Machine-learning estimates, not calculations

Within ML-predicted r2SCAN+rVV10, Pnma Ni2Si(001) on Cmcm BaPd(010) is found to have a work of separation W_sep of 1.6 J/m2.
Within ML-predicted r2SCAN+rVV10, cubic SrMg(111) covered by C15 PrMg2(111) is found to have a work of separation W_sep of 1.6 J/m2.
Within ML-predicted r2SCAN+rVV10, cubic ZrC(100) covered by cubic LaSn3(100) is found to have a work of separation W_sep of 2.2 J/m2.
Within ML-predicted r2SCAN+rVV10, tetragonal MgF2(110) covered by cubic AlP(110) is found to have a work of separation W_sep of 1 J/m2.
TaN(10-11) (P-62m) covered by cubic LaRu2(110) was studied in ML-predicted r2SCAN+rVV10, where its work of separation W_sep equals 3.6 J/m2.
Within ML-predicted r2SCAN+rVV10, Fm-3m Pt(100) on I-4 ZnGa2S4(100) (remark: this method failed a lab check: work of separation) is found to have a work of separation W_sep of 1.9 J/m2.
Within ML-predicted r2SCAN+rVV10, trigonal BaMg2P2(0001) covered by cubic SrCl2(111) is found to have a work of separation W_sep of 0.3 J/m2.
Within ML-predicted r2SCAN+rVV10, Pm-3m VIr3(100) on C2/c Cu6Sn5(001) is found to have a work of separation W_sep of 4.1 J/m2.
Fd-3m LaPt2(110) on Ia-3 Pr2O3(110) was studied in ML-predicted r2SCAN+rVV10 (remark: this method failed a lab check: work of separation), where its work of separation W_sep equals 1.8 J/m2.
Within ML-predicted r2SCAN+rVV10, Co(0001) on OsB2(210) (ruthenium diboride structure) (remark: this method has passed no lab check, and failed one on pairs that react) is found to have a work of separation W_sep of 3.7 J/m2.
marcasite-type NiSb2(110) covered by fcc Au(111) was studied in ML-predicted r2SCAN+rVV10, where its work of separation W_sep equals 2 J/m2.
bcc Mo(100) covered by rhombohedral Ti5Al2C3(0001) was studied in ML-predicted r2SCAN+rVV10, where its work of separation W_sep equals 4.2 J/m2.
trigonal La2O3(0001) covered by α-Bi2Ti4O11(201) was studied in ML-predicted r2SCAN+rVV10, where its work of separation W_sep equals 1.3 J/m2.
Within ML-predicted r2SCAN+rVV10, cubic Nb3Ge(100) covered by hexagonal AuSn(0001) is found to have a work of separation W_sep of 3.4 J/m2.
Within ML-predicted r2SCAN+rVV10, hexagonal CdS(10-10) covered by cubic ErSb(100) (remark: this method failed a lab check: work of separation) is found to have a work of separation W_sep of 0.8 J/m2.
orthorhombic Cs2Se3(010) covered by orthorhombic FeP2(101) was studied in ML-predicted r2SCAN+rVV10, where its work of separation W_sep equals 0.6 J/m2.
Within ML-predicted r2SCAN+rVV10, tetragonal Hf5Te4(110) covered by orthorhombic Pd2B(110) is found to have a work of separation W_sep of 1.7 J/m2.
cubic MgAg(110) covered by hexagonal PtSb(10-10) was studied in ML-predicted r2SCAN+rVV10, where its work of separation W_sep equals 1.6 J/m2.
Immm K2PtS2(011) on Cmce LaOS(110) was studied in ML-predicted r2SCAN+rVV10, where its work of separation W_sep equals 0.9 J/m2.
rock-salt HoS(100) covered by orthorhombic YGe(001) was studied in ML-predicted r2SCAN+rVV10, where its work of separation W_sep equals 1.2 J/m2.
Td-TaIrTe4(001) covered by cubic Nb3Pt(111) was studied in ML-predicted r2SCAN+rVV10, where its work of separation W_sep equals 2.2 J/m2.
P6/mmm TaB2(10-11) on Fm-3m VH2(111) was studied in ML-predicted r2SCAN+rVV10, where its work of separation W_sep equals 2.6 J/m2.
cubic ScSe(100) covered by fcc Rh(100) was studied in ML-predicted r2SCAN+rVV10, where its work of separation W_sep equals 3 J/m2.
tetragonal Sr2TiO4(001) covered by rhombohedral Zr3O(10-11) was studied in ML-predicted r2SCAN+rVV10 (remark: this method failed a lab check: work of separation), where its work of separation W_sep equals 1.5 J/m2.